Read every value below as a machine-learned estimate of what the stated method would give, not as a calculation or measurement. Some random noise has been added.

Method: ML-r2SCAN; property: separation energy per unit area (after relaxation, impurity kept on the side that minimizes the energy); structure: Rh(111) bonded to Si-ended X1 oxyorthosilicate-type La2SiO5(010) with 6.5 atoms of S per square nanometre in between (remark: not checked against measurements); value: about 0.1 J/m2.
For the relaxed separation energy per unit area for a layer of Ru(0001) on a substrate of LaAlO3(10-14) (rhombohedral perovskite structure) with a sheet density of 7.4e14 C atoms per cm² sandwiched between them (remark: not checked against measurements), the ML-r2SCAN value is about 1.2 J/m².
Result for Li(110)/B-ended aluminium diboride-type TiB2(0001) with B at 0.78 monolayer coverage between film and substrate (remark: this method has passed no lab check, and failed one on pairs that react), ML-r2SCAN+rVV10 level, work of separation (relaxed, with the impurity staying on whichever surface gives the lower energy): 3.41 J/m².
For Sn(100) deposited over 1.2e15 atoms/cm² of Si on delafossite-type PdCoO2(01-12) (remark: not checked against measurements), ML-r2SCAN gives the work of adhesion (energy per area to part the interface into relaxed surfaces, leaving the impurity where the energy is lower) as about 0.98 J/m2.
If you need the work of adhesion (energy per area to part the interface into relaxed surfaces, leaving the impurity where the energy is lower) for an overlayer of Pd(111) on BeO(10-10) (wurtzite structure) with an amount of B equivalent to 0.55 ML at the buried interface (remark: this method failed a lab check: a work of adhesion's change between two substrates), ML-r2SCAN+rVV10 gives about 0.4 J/m2.
The table lists the ML-r2SCAN+rVV10 work of separation (relaxed separated slabs minus the joined interface, per unit area, with the impurity on its preferred side) for the Nb(110)-on-TiO2-ended cubic perovskite-type BaTiO3(001) interface carrying 4.2 atoms/nm² of S (remark: this method failed a lab check: a work of adhesion's change between two substrates) as 0.7 J/m2.
Note on the Au(001)/IrO2(101) (rutile structure) boundary decorated with 4.1 Cr atoms per square nanometre (remark: this method has passed no lab check, and failed one on pairs that react): work of separation with ML-r2SCAN+rVV10 is 1.8 J/m2.
Question: For In(101) on Mo-ended Mo2B(001) (CuAl2 structure) with S at 6.5 atoms per nm² between them (remark: this method has passed no lab check, and failed one on pairs that react), what is the work of separation after relaxation in ML-r2SCAN+rVV10? Answer: 0.98 J/m2.
For Rh(111) on antifluorite-type Li2O(111) with 9.9e14 O atoms per square centimetre trapped beneath the film (remark: this method failed a lab check: a work of adhesion's change between two substrates), we find the ML-r2SCAN+rVV10 work of separation to be 0.90 J/m².
In ML-r2SCAN+rVV10, the work of adhesion (energy per area to part the interface into relaxed surfaces, leaving the impurity where the energy is lower) associated with polar orthorhombic hafnia-type ZrO2(210) coated with TiAl(101), with 1.0e15 H atoms per square centimetre at the boundary (remark: this method failed a lab check: a work of adhesion's change between two substrates) is 1.1 J/m².
